Machine-learning estimates, not calculations

Task: estimate the ML-estimated HSE06 hybrid DFT result for the (Sn_Si + Cr_i) complex in beta-Si3N4 (space group P63/m, No. 176).
Answer: pair binding energy (> 0 is attractive) for Sn_Si^{×} + Cr_i^{×} → (Sn_Si–Cr_i)^{×} 0.85 eV

Task: estimate the estimated HSE06 hybrid DFT result for chlorine replacing sulfur paired with boron replacing zinc in sphalerite (ZnS).
Answer: pair binding energy (> 0 is attractive) for B_Zn^{•} + Cl_S^{•} → (B_Zn–Cl_S)^{••} -0.36 eV

Task: estimate the estimated HSE06 hybrid DFT result for the (Mn_Zr + Y_Zr) complex in ordered Hf0.5Zr0.5O2 (space group Pc, No. 7) (an ordered alloy).
Answer: pair binding energy (> 0 is attractive) for Mn_Zr^{••} + Y_Zr′ → (Mn_Zr–Y_Zr)^{•} 0.48 eV

Q: What does surrogate HSE06 hybrid DFT give for the (Si_O + Na_i) complex in α-quartz SiO2 (space group P3221, No. 154)?
A: The pair binding energy (> 0 is attractive) for Si_O′′ + Na_i^{•} → (Si_O–Na_i)′ is 3.07 eV.

Task: estimate the ML-predicted HSE06 hybrid DFT result for the (B_Al + Cu_i) complex in theta-Al2O3.
Answer: pair binding energy (> 0 is attractive) for neutral defects 1.07 eV

Task: estimate the ML-estimated HSE06 hybrid DFT result for interstitial Na next to interstitial Na in HfO2 (space group Pca21).
Answer: pair binding energy (> 0 is attractive) for Na_i′ + Na_i′ → (Na_i–Na_i)′′ 0.39 eV

Task: estimate the ML-HSE06 hybrid DFT result for Be on In's site next to Mo on In's site in bixbyite In2O3 (space group Ia-3).
Answer: pair binding energy (> 0 is attractive) for neutral defects 2.21 eV

Task: estimate the ML-HSE06 hybrid DFT result for the (F_Te + Na_Cd) complex in zinc-blende CdTe.
Answer: pair binding energy (> 0 is attractive) for neutral defects 2.55 eV

Q: What does ML-estimated HSE06 hybrid DFT give for the (F_O + Cu_i) complex in monoclinic Ga2O3?
A: The pair binding energy (> 0 is attractive) for F_O^{•} + Cu_i′ → (F_O–Cu_i)^{×} is 0.92 eV.

Task: estimate the ML-HSE06 hybrid DFT result for the (Ga_Sn + S_O) complex in rutile SnO2 (space group P42/mnm, No. 136).
Answer: pair binding energy (> 0 is attractive) for Ga_Sn′ + S_O^{×} → (Ga_Sn–S_O)′ 0.49 eV

Task: estimate the ML-estimated HSE06 hybrid DFT result for the (Y_In + Co_i) complex in ZnGaInO4 (space group P2/m, No. 10) (an ordered alloy).
Answer: pair binding energy (> 0 is attractive) for Y_In^{×} + Co_i^{•} → (Y_In–Co_i)^{•} 0.12 eV

Q: What does ML-estimated HSE06 hybrid DFT give for the (O_Ge + O_i) complex in diamond-cubic Ge?
A: The pair binding energy (> 0 is attractive) for O_Ge^{••} + O_i^{×} → (O_Ge–O_i)^{••} is 0.95 eV.

Task: estimate the ML-predicted HSE06 hybrid DFT result for the (Mn_Si + Zn_Si) complex in diamond cubic Si (space group Fd-3m, No. 227).
Answer: pair binding energy (> 0 is attractive) for neutral defects 1.54 eV

Task: estimate the surrogate HSE06 hybrid DFT result for the (Hf_Zn + Li_Zn) complex in zinc-blende ZnSe.
Answer: pair binding energy (> 0 is attractive) for neutral defects 2.58 eV

Q: What does ML-estimated HSE06 hybrid DFT give for Re on W's site next to Ta on W's site in 2H-WS2 (space group P63/mmc)?
A: The pair binding energy (> 0 is attractive) for Re_W^{•} + Ta_W′ → (Re_W–Ta_W)^{×} is 0.43 eV.

Task: estimate the ML-estimated HSE06 hybrid DFT result for the (Ba_La + Si_La) complex in A-La2O3.
Answer: pair binding energy (> 0 is attractive) for neutral defects 4.58 eV

Q: What does surrogate HSE06 hybrid DFT give for the (Se_Si + Ge_i) complex in zinc-blende Si0.5Ge0.5 (space group F-43m, No. 216) (an ordered alloy)?
A: The pair binding energy (> 0 is attractive) for neutral defects is 0.9 eV.

Task: estimate the ML-HSE06 hybrid DFT result for the (In_Ti + Re_Ti) complex in anatase (TiO2).
Answer: pair binding energy (> 0 is attractive) for In_Ti′ + Re_Ti^{×} → (In_Ti–Re_Ti)′ 0.06 eV

Task: estimate the surrogate HSE06 hybrid DFT result for Cl on As's site next to a vacancy of As in zinc-blende GaAs (space group F-43m).
Answer: pair binding energy (> 0 is attractive) for Cl_As^{×} + V_As′ → (Cl_As–V_As)′ 0.75 eV

Q: What does ML-estimated HSE06 hybrid DFT give for the (O_C + Cr_i) complex in C (space group Fd-3m, No. 227)?
A: The pair binding energy (> 0 is attractive) for O_C′ + Cr_i^{×} → (O_C–Cr_i)′ is 5.66 eV.

Q: What does ML-estimated HSE06 hybrid DFT give for the (Be_Mg + La_Mg) complex in B1 MgO?
A: The pair binding energy (> 0 is attractive) for neutral defects is 1.11 eV.

Q: What does ML-predicted HSE06 hybrid DFT give for the (In_Ga + V_Ga) complex in cubic GaP?
A: The pair binding energy (> 0 is attractive) for neutral defects is 0.15 eV.

Q: What does ML-HSE06 hybrid DFT give for the (V_Ga + K_i) complex in CuAu-I ordered In0.5Ga0.5As (space group P-4m2, No. 115) (an ordered alloy)?
A: The pair binding energy (> 0 is attractive) for V_Ga′′ + K_i^{•} → (V_Ga–K_i)′ is 1 eV.

Q: What does ML-estimated HSE06 hybrid DFT give for a defect pair of Ga-site Fe and vanadium at an interstitial site in wurtzite GaN (space group P63mc, No. 186)?
A: The pair binding energy (> 0 is attractive) for neutral defects is 1.85 eV.